{"formula": "Al7 Au16 Mn1 Zn16", "sg": "P4/m, #83", "xc": "ML-r2SCAN", "plasma frequency [eV]": 5.4}
{"formula": "N3 O5 Ta3 Zn2", "sg": "Cmc2₁, #36", "xc": "ML-r2SCAN", "hole mass [m_e]": 2.2}
{"formula": "F-43m GaSb(111)A on Pm-3m BaSnO3(110)", "xc": "ML-r2SCAN+rVV10 with HSE06 band edges", "valence offset (film less substrate) [eV]": 3.1}
{"formula": "F7 La1 Sn1", "sg": "P2₁, #4", "xc": "ML-r2SCAN+rVV10", "predicted band gap [eV]": 6.3}
{"formula": "dipotassium hexafluorostannate", "sg": "P3̄m1, #164", "xc": "ML-r2SCAN", "remark": "without LO-TO splitting", "top optical phonon [cm-1]": 575}
{"formula": "amorphous Ti₂₂.₉Nb₆.₁Ge₃.₂O₆₇.₇", "xc": "ML-r2SCAN with HSE06's shift", "remark": "a learned potential made the glass; this method failed a lab check", "predicted Tauc gap [eV]": 4.1}
{"formula": "F-43m InP(100) on Cc Cu2GeSe3(010)", "xc": "ML-r2SCAN+rVV10 with HSE06 band edges", "valence offset (film less substrate) [eV]": -0.5}
{"formula": "Al1 Cs1 Hf1 La4 O20 Ta4", "sg": "P1̄, #2", "xc": "ML-r2SCAN", "bulk modulus [GPa]": 58}
{"formula": "Cl1 O3 S1 Sc3", "sg": "R3m, #160", "xc": "ML-HSE06", "predicted band gap [eV]": 3.5}
{"formula": "Rh(111)/zircon-type ZrSiO₄(101) interface", "xc": "ML-r2SCAN+rVV10 with HSE06 band edges", "electron barrier [eV]": 3.5}
{"formula": "elemental rhodium", "case": "dilute limit of Sc doping", "xc": "ML-r2SCAN", "heat of solution from its element [eV]": -2.4}
{"formula": "C₆H₁₀N₁₈O₂", "sg": "P1̄, #2", "case": "Va(N)", "xc": "ML-HSE06", "remark": "further charges may be stable", "transition level above valence band (0/-1) [eV]": 3.3}